Rough figures, taken from calculations and perturbed at random

| crystal | symmetry | case | functional | remark | result |
|---|---|---|---|---|---|
| zinc-blende ZnS | - | interstitial Zr diffusion, +2 charge state | approximate DFT (r2SCAN) | - | energy barrier for three-dimensional migration 0.88 eV |
| monoclinic HfO2 | P21/c | Sc on Hf's site next to interstitial Li | approximate hybrid DFT (HSE06) | - | (0/+1) level relative to the valence band maximum 0.09 eV |
| fcc Ir | - | interstitial N diffusion | approximate DFT (r2SCAN) | - | energy barrier for three-dimensional migration 2.71 eV |
| fluorite-type CaF$_2$ | - | interstitial Zn diffusion, +2 charge state | approximate hybrid DFT (HSE06) | - | energy barrier for three-dimensional migration 2.01 eV |
| bixbyite In$_2$O$_3$ | - | $\mathrm{C_{O}}$–$\mathrm{Ti_{In}}$ pair | approximate hybrid DFT (HSE06) | the host may rearrange around C_O–Ti_In(+5); C_O–Ti_In(+5) may not be converged | (+2/+5) level relative to the valence band maximum 1.54 eV |
| beta-Si3N4 | P63/m | Ge on Si's site next to Mg on Si's site | approximate hybrid DFT (HSE06) | Ge_Si–Mg_Si(-4) has rearranged away from the named sites; some electrons of Ge_Si–Mg_Si(-4) may be the host's own; Ge_Si–Mg_Si(-4) may not be converged | binding energy of the complex ($\mathrm{Ge_{Si}}^{-2}$ + $\mathrm{Mg_{Si}}^{-2}$ ⇌ ($\mathrm{Ge_{Si}}$-$\mathrm{Mg_{Si}}$)$^{-4}$, positive means attraction) -1.38 eV |
| diamond cubic Si | - | $\mathrm{Zn_{Si}}$–$\mathrm{Co_{i}}$ pair | approximate hybrid DFT (HSE06) | - | (0/+1) level relative to the valence band maximum -0.23 eV |
| theta-Al$_2$O$_3$ | - | $\mathrm{Hf_{Al}}$–$\mathrm{Mg_{Al}}$ pair | approximate hybrid DFT (HSE06) | - | binding energy of the complex ($\mathrm{Hf_{Al}}^{0}$ + $\mathrm{Mg_{Al}}^{-1}$ ⇌ ($\mathrm{Hf_{Al}}$-$\mathrm{Mg_{Al}}$)$^{-1}$, positive means attraction) 0.2 eV |
| α-quartz SiO2 | P3221 | F on O's site next to Sn on Si's site | approximate hybrid DFT (HSE06) | - | (0/+1) level's depth below the conduction band minimum 3.61 eV |
| 3C-SiC | F$\bar{4}$3m | $\mathrm{B_{Si}}$–$\mathrm{H_{i}}$ pair | approximate hybrid DFT (HSE06) | - | binding energy of the complex (neutral pair from neutral constituents, positive means attraction) 4.14 eV |
| beta-Ga2O3 | C2/m | C on O's site next to interstitial Ga | approximate hybrid DFT (HSE06) | - | binding energy of the complex ($\mathrm{C_{O}}^{0}$ + $\mathrm{Ga_{i}}^{+1}$ ⇌ ($\mathrm{C_{O}}$-$\mathrm{Ga_{i}}$)$^{+1}$, positive means attraction) 3.84 eV |
| HfZrO$_4$ (hafnium zirconium oxide) | Pc | $\mathrm{Al_{Zr}}$–$\mathrm{Ta_{Hf}}$ pair, ordered arrangement of the alloy atoms | approximate hybrid DFT (HSE06) | some electrons of Al_Zr–Ta_Hf(-3) may be the host's own | binding energy of the complex ($\mathrm{Al_{Zr}}^{-1}$ + $\mathrm{Ta_{Hf}}^{-2}$ ⇌ ($\mathrm{Al_{Zr}}$-$\mathrm{Ta_{Hf}}$)$^{-3}$, positive means attraction) 0.16 eV |
| wurtzite AlN | - | $\mathrm{B_{Al}}$–$\mathrm{Hf_{Al}}$ pair | approximate hybrid DFT (HSE06) | - | binding energy of the complex ($\mathrm{B_{Al}}^{0}$ + $\mathrm{Hf_{Al}}^{+1}$ ⇌ ($\mathrm{B_{Al}}$-$\mathrm{Hf_{Al}}$)$^{+1}$, positive means attraction) -0.03 eV |
| molybdenite (MoS$_2$) | P6$_3$/mmc | $\mathrm{O_{S}}$–$\mathrm{Va_{S}}$ pair | approximate hybrid DFT (HSE06) | - | binding energy of the complex ($\mathrm{O_{S}}^{0}$ + $\mathrm{Va_{S}}^{-1}$ ⇌ ($\mathrm{O_{S}}$-$\mathrm{Va_{S}}$)$^{-1}$, positive means attraction) 0.58 eV |
| zinc-blende SiGe | - | $\mathrm{As_{Si}}$–$\mathrm{B_{Ge}}$ pair, ordered arrangement of the alloy atoms | approximate hybrid DFT (HSE06) | - | binding energy of the complex (E$_F$ at the VBM, positive means attraction) 0.2 eV |
| zinc-blende InP | - | $\mathrm{Cd_{In}}$–$\mathrm{Zn_{In}}$ pair | approximate hybrid DFT (HSE06) | the host may rearrange around Cd_In–Zn_In(0); Cd_In–Zn_In(-1) may not be converged | (-1/0) level relative to the valence band maximum 0.51 eV |
| orthorhombic Si$_2$N$_2$O | - | interstitial P diffusion, -1 charge state | approximate hybrid DFT (HSE06) | - | migration barrier along [0 0 1] 1.02 eV |
| zircon-type HfSiO$_4$ | - | $\mathrm{B_{Si}}$–$\mathrm{N_{O}}$ pair | approximate hybrid DFT (HSE06) | B_Si–N_O(+4) has rearranged away from the named sites | (+3/+4) level relative to the valence band maximum 1.58 eV |
| tetragonal TiSrO$_3$ | - | interstitial Mg diffusion, +2 charge state | approximate DFT (r2SCAN) | - | energy barrier for three-dimensional migration 0.88 eV |
| monoclinic ZrO$_2$ | - | interstitial N diffusion, +3 charge state | approximate hybrid DFT (HSE06) | - | (1 0 0) in-plane migration barrier 1.5 eV |
| wurtzite ZnO | P6$_3$mc | $\mathrm{N_{O}}$–$\mathrm{Na_{Zn}}$ pair | approximate hybrid DFT (HSE06) | N_O–Na_Zn(+4) may not be converged; the host may rearrange around N_O(+3); a level of Na_Zn may be missing | binding energy of the complex ($\mathrm{N_{O}}^{+3}$ + $\mathrm{Na_{Zn}}^{-1}$ + 2 h⁺ ⇌ ($\mathrm{N_{O}}$-$\mathrm{Na_{Zn}}$)$^{+4}$, positive means attraction) 3.48 eV |
| InGaZnO$_4$ (indium gallium zinc oxide) | P2/m | $\mathrm{Sn_{In}}$–$\mathrm{Va_{Ga}}$ pair, ordered arrangement of the alloy atoms | approximate hybrid DFT (HSE06) | Sn_In–v_Ga(+2) can rearrange into a lower defect; the host may rearrange around Sn_In–v_Ga(+2); the host may rearrange around v_Ga(0); v_Ga can rearrange into a lower defect | binding energy of the complex ($\mathrm{Sn_{In}}^{+1}$ + $\mathrm{Va_{Ga}}^{0}$ + h⁺ ⇌ ($\mathrm{Sn_{In}}$-$\mathrm{Va_{Ga}}$)$^{+2}$, positive means attraction) 0.39 eV |
| C-type Y$_2$O$_3$ | - | $\mathrm{Zr_{Y}}$–$\mathrm{Va_{O}}$ pair | approximate hybrid DFT (HSE06) | - | (+2/+3) level relative to the valence band maximum 3.53 eV |
| rhombohedral AlLaO$_3$ | - | interstitial Zr diffusion, +2 charge state, unpaired electrons: 2 | approximate DFT (r2SCAN) | In HSE06 the form with 0 unpaired electrons is 0.20 eV lower, and its own barrier is 2.22 eV | energy barrier for three-dimensional migration 1.6 eV |